AgMg (110)/WSi2 (101) (molybdenum disilicide type) was studied in ML-r2SCAN+rVV10 (remark: this method failed a lab check), where its ideal work of separation equals 2.32 J/m^2.

Tl (0001)/LaB6 (111) (calcium hexaboride type) was studied in ML-r2SCAN+rVV10 (remark: this method failed a lab check), where its ideal work of separation equals 0.82 J/m^2.

Within ML-r2SCAN+rVV10, Ta(110) on LiYF4(112) (scheelite structure) (remark: this method failed a lab check) is found to have an ideal work of separation of 0.77 J/m^2.

Within ML-r2SCAN+rVV10, Ti (0001)/Pt2Si (100) (ThH2 type) (remark: this method failed a lab check) is found to have an ideal work of separation of 4.66 J/m^2.

Within ML-r2SCAN+rVV10, Ni (001)/MoB (110) (α-MoB type) (remark: this method failed a lab check) is found to have an ideal work of separation of 4.44 J/m^2.

CoAl (110)/ScPO4 (100) (zircon type) was studied in ML-r2SCAN+rVV10 (remark: this method failed a lab check), where its ideal work of separation equals 0.68 J/m^2.

Ag (001)/PbF2 (111) (fluorite type) was studied in ML-r2SCAN+rVV10 (remark: this method failed a lab check), where its ideal work of separation equals 0.57 J/m^2.

Al (111)/LaPO4 (010) (monazite type) was studied in ML-r2SCAN+rVV10 (remark: this method failed a lab check), where its ideal work of separation equals 0.50 J/m^2.

Within ML-r2SCAN+rVV10, Cd (0001)/HfGeO4 (001) (scheelite type) (remark: this method failed a lab check) is found to have an ideal work of separation of 0.45 J/m^2.

CuPd (110)/TeO2 (100) (paratellurite type) was studied in ML-r2SCAN+rVV10 (remark: this method failed a lab check), where its ideal work of separation equals 0.79 J/m^2.

Hf (0001)/Pt2Si (112) (ThH2 type) was studied in ML-r2SCAN+rVV10 (remark: this method failed a lab check), where its ideal work of separation equals 4.33 J/m^2.

Within ML-r2SCAN+rVV10, Co (0001)/PdSi (111) (MnP type) (remark: this method failed a lab check) is found to have an ideal work of separation of 3.40 J/m^2.

La (001)/MgGa2O4 (001) (spinel type) was studied in ML-r2SCAN+rVV10 (remark: this method failed a lab check), where its ideal work of separation equals 1.67 J/m^2.

Within ML-r2SCAN+rVV10, Pt(111) on B-ended ScB2(11−21) (aluminium diboride structure) (remark: this method failed a lab check) is found to have an ideal work of separation of 4.60 J/m^2.

Within ML-r2SCAN+rVV10, Cu3Au (111)/Y2Si2O7 (110) (thortveitite type) (remark: this method failed a lab check) is found to have an ideal work of separation of 0.85 J/m^2.

Within ML-r2SCAN+rVV10, In(101) on B-ended ScB2(11−21) (aluminium diboride structure) (remark: this method failed a lab check) is found to have an ideal work of separation of 1.95 J/m^2.

Within ML-r2SCAN+rVV10, Au (111)/RhSi (110) (FeSi type) (remark: this method failed a lab check) is found to have an ideal work of separation of 2.31 J/m^2.

Ca (001)/ReB2 (11−20) (rhenium diboride type) was studied in ML-r2SCAN+rVV10 (remark: this method failed a lab check), where its ideal work of separation equals 2.81 J/m^2.

AgMg (110)/TaN-terminated TaN (10−11) (tungsten carbide structure) was studied in ML-r2SCAN+rVV10 (remark: this method failed a lab check), where its ideal work of separation equals 2.10 J/m^2.

Bi (0001)/ThO2 (111) (fluorite type) was studied in ML-r2SCAN+rVV10 (remark: this method failed a lab check), where its ideal work of separation equals 0.34 J/m^2.

Ta (110)/Re-terminated ReB2 (0001) (rhenium diboride type) was studied in ML-r2SCAN+rVV10 (remark: this method failed a lab check), where its ideal work of separation equals 5.73 J/m^2.

Cu3Au (111)/MgF2 (101) (rutile type) was studied in ML-r2SCAN+rVV10 (remark: this method failed a lab check), where its ideal work of separation equals 0.49 J/m^2.

Ru (0001)/W-terminated W2B (001) (CuAl2 type) was studied in ML-r2SCAN+rVV10 (remark: this method failed a lab check), where its ideal work of separation equals 6.14 J/m^2.

CoAl (110)/Ti2N (101) (anti-rutile type) was studied in ML-r2SCAN+rVV10 (remark: this method failed a lab check), where its ideal work of separation equals 3.06 J/m^2.

Within ML-r2SCAN+rVV10, Zn (0001)/MoC (10−10) (tungsten carbide type) (remark: this method failed a lab check) is found to have an ideal work of separation of 2.03 J/m^2.

Pt3Sn(111) on ZnWO4(010) (wolframite structure) was studied in ML-r2SCAN+rVV10 (remark: this method failed a lab check), where its ideal work of separation equals 0.76 J/m^2.

Au (111)/NbN (001) (rock salt type) was studied in ML-r2SCAN+rVV10 (remark: this method failed a lab check), where its ideal work of separation equals 1.99 J/m^2.

Within ML-r2SCAN+rVV10, Ta (110)/GaPO4 (01−12) (berlinite type) (remark: this method failed a lab check) is found to have an ideal work of separation of 2.32 J/m^2.

Within ML-r2SCAN+rVV10, Ag (001)/KMgF3 (110) (cubic perovskite type) (remark: this method failed a lab check) is found to have an ideal work of separation of 0.46 J/m^2.

Sr (111)/Mo-terminated Mo3Si (001) (A15 type) was studied in ML-r2SCAN+rVV10 (remark: this method failed a lab check), where its ideal work of separation equals 2.03 J/m^2.

CuAu(101) on BaF2(111) (fluorite structure) was studied in ML-r2SCAN+rVV10 (remark: this method failed a lab check), where its ideal work of separation equals 0.48 J/m^2.

Within ML-r2SCAN+rVV10, Ni (001)/NbB (111) (CrB type) (remark: this method failed a lab check) is found to have an ideal work of separation of 4.80 J/m^2.